ML-r²SCAN, without spin-orbit coupling, over all directions predicts that MgScO(BO$_3$) in Pmc2$_1$ has a mean electron mass of 2.00 electron masses. ML-r2SCAN predicts that a neutral vacancy on the Se sublattice (V$_{Se}$) in CdWSe$_4$ in P2/c (selenium-rich environment) has a defect formation energy of 1.59 eV. ML-r2SCAN gives amorphous Fe$_{57}$Hf$_{29}$Ni$_9$C$_5$ (remark: a learned potential made the glass) a formation energy of -0.03 eV/atom. ML-r²SCAN with HSE06 band edges predicts that the Si(111)–Nb$_4$N$_5$ interface (remark: this method failed a lab check) has an electron barrier of 0.51 eV.